Learned estimates of DFT results for materials that may not exist (not first-principles results):

## single-layer TiS$_3$ on a Pd(111) electrode
ML-r2SCAN+rVV10 with HSE06 band edges results
remark: this method failed a lab check
n-type SBH: 0.33 eV

## MgNiTiO4 in Imma
ML-r2SCAN+U results
G: 76 GPa